Estimates, from a fitted model

Each compound, then its ML-estimated fundamental gap [electronvolts]
Sr<sub>3</sub>NaSn<sub>2</sub>O<sub>6</sub> = 3.01
GeSb<sub>2</sub> = 0.44
K<sub>3</sub>Sm<sub>3</sub>Ge<sub>3</sub>IrSe<sub>14</sub> = 1.64
RbNd2TlS4 = 2.49
Ho<sub>3</sub>Dy<sub>1.94</sub>Pr<sub>0.06</sub>P<sub>4</sub>S<sub>16</sub> = 2.72
Sr2DySbO6 = 4.04
Ga2.78Cu0.022Mn0.088O4 = 4.37
In<sub>0.96</sub>Ga<sub>0.04</sub>Ag<sub>1.75</sub>Sb<sub>5.75</sub>Te<sub>11</sub> = 0.35
P10S3 [R-3m] = 1.69
Ge<sub>0.5</sub>Sn<sub>0.5</sub>S = 1.37
La<sub>0.3</sub>Ce<sub>0.7</sub>AsO<sub>4</sub> = 3.64
Ru0.25Zr0.75O2 [Pa-3] = 1.79
Mg<sub>3</sub>CrO<sub>6</sub> = 2.27
Si<sub>0.97</sub>Ge<sub>0.03</sub> = 1.08
Nb<sub>2.96</sub>V<sub>0.04</sub>Br<sub>8</sub> = 0.37
NdTlSe<sub>2</sub> [R-3m] = 1.53
RbH2C3S = 2.88
BaCaCl4 = 7.52
Na<sub>2</sub>Te<sub>3</sub>W<sub>0.1</sub>Mo<sub>2.9</sub>O<sub>16</sub> = 3.25
PrTlCdSe<sub>3</sub> = 1.78
In<sub>1.39</sub>Ga<sub>0.61</sub>NiSe<sub>4</sub> = 1.10
Re<sub>0.2</sub>Bi<sub>0.8</sub>Br = 0.75
Y<sub>2</sub>Br<sub>3</sub>N = 3.02
Sc<sub>0.8</sub>Ba<sub>0.2</sub>P<sub>2</sub>H<sub>7</sub>CSO<sub>8</sub> [P2/c] = 5.05